{"compound": "monoclinic ordered AlW0.5Mo0.5O2Cl4", "space_group": "C2/m, no. 12", "method": "ML-r2SCAN+U+rVV10", "hole mass [m_e]": 6}